Machine-learning estimates, not calculations

* cubic Sc2O3 (space group Ia-3), complex of Li in place of one Sc atom and a P_O substitution: estimated HSE06 (remark: shallow levels aren't counted) transition level above valence band (+1/-1) 3.29 eV
* cubic Y2O3, Ni interstitial beside a N atom occupying an O site: surrogate HSE06 (remark: shallow levels aren't counted) +5/+4 thermodynamic level (from VBM) 0.76 eV
* quartz-type GeO2, In on Ge's site next to interstitial Cl: ML-HSE06 (remark: shallow levels aren't counted) thermodynamic -1/-2 level above the valence band 4.32 eV
* 3C-SiC (space group F-43m), extra, interstitial F atom beside a vacant C site: estimated HSE06 (remark: shallow levels aren't counted) +1/0 ionization level above the VBM 1.98 eV
* cubic In2O3, one Mo atom in place of a host In atom next to one Cu atom in an interstitial position: ML-predicted HSE06 (remark: shallow levels aren't counted) transition level above valence band (+5/+4) 0.48 eV
* molybdenite (MoS2) (space group P63/mmc), one Sb atom in place of a host Mo atom immediately neighbouring the Ge_Mo substitutional defect: ML-predicted HSE06 (remark: shallow levels aren't counted) ε(-2/-3) referenced to the valence band edge 1.21 eV
* Si2N2O (space group Cmc21), F substituting for N paired with one S atom in place of a host O atom at nearest-neighbour distance: surrogate HSE06 (remark: shallow levels aren't counted) (0/-2) level measured from the valence band maximum 5.16 eV
* InGaZnO4 (space group P2/m), Li_Zn substitution paired with Mg substituting for In, an ordered alloy: surrogate HSE06 (remark: shallow levels aren't counted) E(0/-1) − E_VBM 0.61 eV
* Si-I, complex of an extra, interstitial Fe atom and an extra, interstitial Si atom: ML-HSE06 (remark: shallow levels aren't counted) 0/-1 level, VBM-referenced 1.1 eV
* wurtzite GaN, interstitial Li as a nearest neighbour of Mo at a site normally held by Ga: surrogate HSE06 (remark: shallow levels aren't counted) transition level above valence band (+4/+3) 0.36 eV
* BN (space group F-43m), complex of substitutional W on the B sublattice and a V_N vacancy: ML-HSE06 (remark: shallow levels aren't counted) position of the +2/+1 level above the VBM 2.36 eV
* wurtzite AlN, Ga_N-V_Al pair: ML-HSE06 (remark: shallow levels aren't counted) transition level above valence band (-1/-2) 3.98 eV